Values estimated by a neural network for materials that may not exist (not first-principles results).

formula	symmetry	system	functional	remark	result
HgBrF5	C2/c	-	ML-r2SCAN+rVV10	-	hole effective mass m_h* 2.1 m0
ScAgCs2F6	Fm-3m	-	ML-r2SCAN meta-GGA	-	heat of formation -3.2 eV per atom
KGeF5	P4/mmm	-	ML-r2SCAN meta-GGA	-	heat of formation -2.8 eV per atom
Mo3Ge2	Pnma	-	ML-r2SCAN, quasi-harmonic to first order	-	mean linear thermal expansion coefficient at 300 K from r2SCAN 9 ppm/°C
InAuP	P21/c	-	ML-r2SCAN meta-GGA	-	electronic dielectric constant 21
La0.5Bi0.5Al0.25Sc0.75O3/KTa0.5Sb0.5O3 on NaNbO3(001)	-	-	an ML model of a dielectric-dependent hybrid with spin–orbit coupling	this method failed a lab check	hole barrier from La0.5Bi0.5Al0.25Sc0.75O3 into KTa0.5Sb0.5O3 1.6 eV
BeSrBa2O4	P21/m	point defect V(Sr)	ML-r2SCAN with HSE06 band edges	further charges may be stable	(1+/0) thermodynamic transition level above the valence band edge 0.5 eV
molybdenum(IV) fluoride	P42/mnm	-	ML-r2SCAN+U+rVV10	-	heat of formation -2.6 eV per atom
GeGa9W2	P4/mmm	-	ML-r2SCAN meta-GGA	-	free-carrier plasma frequency 4.1 eV
C14H12N6O6Zn	P21/c	-	ML-r2SCAN+rVV10	-	predicted bandgap energy 2.8 eV
NiAl(110)/LaPO4(010) (monazite type) stack	-	-	ML-r2SCAN+rVV10 with HSE06 band edges	-	φ_Bn 3.4 eV
In0.5Ga0.5As0.5625P0.4375/In0.0625Al0.9375As on In0.125Al0.8125Ga0.0625As0.0625P0.9375(001)	-	-	ML-HSE06 with spin–orbit coupling	this method failed a lab check	electron barrier from In0.5Ga0.5As0.5625P0.4375 into In0.0625Al0.9375As 0.0 eV
Si/a-B0.5Ti0.5O1.07N0.46 interface	-	-	ML-r2SCAN with hybrid band edges	a learned potential made the glass; this method failed a lab check	electron barrier height 0.5 eV
ZnLuBO4	P2/m	-	ML-r2SCANh	-	static k value 11
IrThKS3	Cmmm	-	ML-r2SCAN+rVV10	-	heat of formation -1.5 eV per atom
1L PbI2/Mo(100) interface	-	-	ML-r2SCAN+rVV10 with HSE06 band edges	this method failed a lab check	φ_Bn 1.2 eV